Predictions of a model fitted to DFT:

PdTcAu [I4mm] | ML-r²SCAN | interband contribution to ε_2 at 1.25 eV: 50.5
ZrRe4N8 [P1] | ML-r²SCAN | D(E_F): 0.095 per eV per atom
Y2PtPdSb2 [P2_1/c] | ML-r2SCAN shifted to the HSE06 gap with spin–orbit coupling | lowest photon energy with direct absorption coefficient α_dir ≥ 1 μm⁻¹: 0.73 eV
Co2SnTe4 [C2/m] | ML-r2SCAN+rVV10 | highest phonon frequency ω_max: 223 cm⁻¹
Mg8NiGa2 [C2/m] | ML-r²SCAN | minimum unscreened ħω_p over polarizations: 4.46 eV
ScCuPd [I4mm] | ML-r²SCAN | C44: 50.0 GPa
KRb3Mn2PbCl10 [P-1] | ML-r2SCAN+U+rVV10 shifted to the HSE06 gap | ideal solar conversion efficiency of a 0.5 micron thick PV cell without phonon-assisted absorption: 0.0 %
Sn2RuRh3 [Fddd] | ML-r²SCAN | current spin polarisation P: 16 %
NH4Sn(HAsO4)F [Pnma] | ML-r2SCAN+rVV10 | E_coh (SOC): 3.91 eV per atom
ordered Cd0.5Zn0.5Se [I-42d] | ML-r2SCAN shifted to the HSE06 gap | Δn (long-wavelength limit): 0.0086
Ti3Be2ZnPt3Se15 [P2_1/m] | ML-HSE06 with spin–orbit coupling | effective hole mass for density of states calculations: 1.18 mₑ
Zr2CoGa3 [P6_3/mmc] | ML-r²SCAN | largest principal plasma frequency: 2.72 eV